Output of a DFT surrogate for known or invented materials (not first-principles results):

With ML-DFT-HSE06, we obtain for Cu replacing Ba in Ba2 Sn1 (Pnma, No. 62) (remark: further charges may be stable) a transition level above valence band (+1/0) of 0.0 eV.
With ML-r2SCAN with HSE06 band edges, we obtain for Y replacing Ba in Ba1 In2 O4 (P21/c, No. 14) (remark: further charges may be stable) a transition level above valence band (+1/0) of 2.7 eV.
With ML-DFT-HSE06, we obtain for Po replacing Sn in Au2 K2 S4 Sn1 (P-1, No. 2) (remark: further charges may be stable) a transition level above valence band (+1/0) of 0.7 eV.
Calculations on I replacing O in Sr2GeO4 (strontium orthogermanate) (Fddd, No. 70) with ML-r2SCAN with HSE06 band edges (remark: further charges may be stable) yield a transition level above valence band (+1/0) of 3.9 eV.